Output of a DFT surrogate for possibly hypothetical materials:

[ML-r2SCAN] LiYAuAl (space group F-43m): hole mass = 0.37 m_e